Machine-learning estimates (not simulated directly):

monolayer PtSe2 on In(101) by ML-r²SCAN+rVV10 => unrelaxed work of adhesion 0.6 J/m²
ML SnS2 on an Ag(100) electrode by ML-r²SCAN+rVV10 => unrelaxed work of adhesion 0.9 J/m²
ML ZrS3 on a TiS2 electrode by ML-r²SCAN+rVV10 => unrelaxed work of adhesion 0.3 J/m²
monolayer GeS on Mo(110) by ML-r²SCAN+rVV10 => unrelaxed work of adhesion 4.2 J/m²
monolayer ZrS3 on W(111) by ML-r²SCAN+rVV10 => unrelaxed work of adhesion 5.2 J/m²
ML MoTe2 on a Zn(0001) electrode by ML-r²SCAN+rVV10 => unrelaxed work of adhesion 0.5 J/m²
ML GeS on a Pd(100) electrode by ML-r²SCAN+rVV10 => unrelaxed work of adhesion 3.0 J/m²
monolayer BiOI on PdBi2 by ML-r²SCAN+rVV10 => unrelaxed work of adhesion 0.3 J/m²
ML PtS2 on an AuIn2(111) electrode by ML-r²SCAN+rVV10 => unrelaxed work of adhesion 0.6 J/m²
ML Bi2Te3 on a Td-WTe2 electrode by ML-r²SCAN+rVV10 => unrelaxed work of adhesion 0.2 J/m²
ML Bi2Se3 on a Rh(111) electrode by ML-r²SCAN+rVV10 => unrelaxed work of adhesion 1.7 J/m²
ML PdS2 on a HfSiS electrode by ML-r²SCAN+rVV10 => unrelaxed work of adhesion 0.3 J/m²